Surrogate-model predictions.

We ran ML-r2SCAN+rVV10 on an orthorhombic W$_{2}$C(010)/cubic ScB$_{12}$(111) junction (remark: this method failed a lab check) and found that its work of separation is 5.45 J/m².

When the Cd impurity in Rh at T = 600 K is calculated with ML-DFT-r2SCAN, the free energy of segregation to grain boundaries is -0.60 eV.

When LaFeCo3B (P6/mmm) is calculated with ML-DFT-PBEsol, the resistivity at 300 K is 61 μΩ cm.

We ran an ML model of a dielectric-dependent hybrid with spin–orbit coupling on Sr0.5Pb0.5Zr0.75Ti0.25O3/LaLuO3 on BiInO3(001) (remark: this method failed a lab check) and found that its hole barrier from the first layer into the second is 0.38 eV.

We ran ML-r2SCAN+rVV10 on an orthorhombic InBr(110)/cubic CsBr(110) junction (remark: this method failed a lab check) and found that its work of separation is 0.34 J/m².

When CuGeAsSe (Pca2$_{1}$) (temperature: 300) is calculated with ML-DFT-r2SCAN, the mean lattice thermal conductivity with one isotope of each element at 300 K by the Boltzmann equation in r2SCAN is 7.4 W/(m K).

When Tb$_{2}$Tm$_{3}$In$_{25}$Cu$_{2}$Ir$_{3}$ (P422) is calculated with ML-DFT-r2SCAN, the resistivity at 300 K is 30.2 μΩ cm.

When Ba9Li3Mg11H43 (Cm) is calculated with ML-DFT-r2SCAN, the predicted band gap is 3.19 eV.

When ZrO$_{2}$(001) (baddeleyite type) with a Cu$_{3}$Au(111) overlayer is calculated with ML-r2SCAN+rVV10 with HSE06 band edges, the electron barrier is 1.35 eV.

When the interface between Ni$_{2}$Ge and AlN(10$\bar{1}$0) is calculated with ML-r2SCAN with HSE06 band edges (remark: this method failed a lab check), the electron barrier is 2.83 eV.

We ran ML-DFT-r2SCAN on Mg$_{8}$B$_{16}$C$_{17}$ (P$\bar{6}$m2) and found that its shear modulus is 114 GPa.

We ran ML-HSE06 with spin–orbit coupling on ZnS0.9375Te0.0625/In0.5Al0.5As0.75Sb0.25 on GaAs(001) (remark: this method failed a lab check) and found that its electron barrier from the first layer into the second is -0.07 eV.

We ran ML-DFT-r2SCAN on Rh2VSi (I4/mmm) and found that its predicted band gap is 0.00 eV.

When the interface between ScB$_{2}$ and O-terminated diamond(100) is calculated with ML-DFT-r2SCAN, the interface energy is -4.85 J/m².

We ran ML-DFT-r2SCAN on a neutral O vacancy in Ra7Ba25O32 (R-3m) (O-rich) and found that its formation energy is 5.60 eV.

When Zr$_{6}$Ni$_{6}$P$_{17}$ (I$\bar{4}$3m) is calculated with ML-DFT-r2SCAN, the resistivity at 300 K is 84 μΩ cm.